compound; space group; functional; static permittivity
Mo1 O8 Ti1 Y2; I-4, tetragonal; ML-PBEsol+U; 18.7